Machine-learning estimates, not calculations

According to ML-estimated r2SCAN+rVV10, I4/mcm Mo5Ge3(110) on P63/mmc Cr2AlC(0001) has an interfacial work of separation of 4.9 J/m2.

At the ML-estimated r2SCAN+rVV10 level, a NiB(010)/LiC(101) stack (remark: this method failed a lab check: work of separation) shows an interfacial work of separation of 0.7 J/m2.

At the ML-estimated r2SCAN+rVV10 level, P-31m Ta2N(11-2-1) on P-3m1 MgI2(0001) (remark: this method failed a lab check: work of separation) shows an interfacial work of separation of 0.3 J/m2.

According to ML-estimated r2SCAN+rVV10, P6/mmm NbB2(11-20) on P42/mnm TaO2(100) has an interfacial work of separation of 1.7 J/m2.

According to ML-estimated r2SCAN+rVV10, a ScAl3N4(010) [wurtzite (11-20)]/MgNb2O6(100) stack has an interfacial work of separation of 1.8 J/m2.

According to ML-estimated r2SCAN+rVV10, a LaYO3(001)/Pb2OClF(001) stack has an interfacial work of separation of 0.9 J/m2.

At the ML-estimated r2SCAN+rVV10 level, a Hf5Ge3(10-10)/Nb2Se(100) stack shows an interfacial work of separation of 2.9 J/m2.

According to ML-estimated r2SCAN+rVV10, a CrB4(100)/Fe3Si(110) stack has an interfacial work of separation of 4.6 J/m2.

According to ML-estimated r2SCAN+rVV10, TiN(001) deposited on HfSiO4(101) (remark: this method failed a lab check: a work of adhesion's change between two substrates) has an interfacial work of separation of 1.3 J/m2.

According to ML-estimated r2SCAN+rVV10, a Mg2GeO4(111)/Ba5Nb4O15(0001) stack has an interfacial work of separation of 2 J/m2.

At the ML-estimated r2SCAN+rVV10 level, a V2C(111)/ZrNi3(10-10) stack shows an interfacial work of separation of 4.3 J/m2.

At the ML-estimated r2SCAN+rVV10 level, a Nb2B3(111)/TiAl(001) stack shows an interfacial work of separation of 4.3 J/m2.

According to ML-estimated r2SCAN+rVV10, a Be(0001)/TiAl3(001) stack has an interfacial work of separation of 3.5 J/m2.

At the ML-estimated r2SCAN+rVV10 level, a CuBSe2(110)/MgBe2N2(10-11) stack shows an interfacial work of separation of 0.4 J/m2.

At the ML-estimated r2SCAN+rVV10 level, an AgGaS2(103)/orthorhombic BaTiO3(010) stack shows an interfacial work of separation of 0.6 J/m2.

At the ML-estimated r2SCAN+rVV10 level, a Ti3AlN(100)/Ta4N5(100) stack shows an interfacial work of separation of 3.1 J/m2.